Estimates for ideal, clean interfaces

Task: estimate the ML-predicted r2SCAN+rVV10 result for nickel(110) [Fm-3m] on titanium digermanide (010) [Fddd].
Answer: work of separation per unit area 3.69 J/m2

Q: What does ML-predicted r2SCAN+rVV10 give for cadmium(10-10) [P63/mmc] on potassium sulfate (001) [Pnma] (remark: this method failed a lab check: work of separation)?
A: The work of separation per unit area is 0.26 J/m2.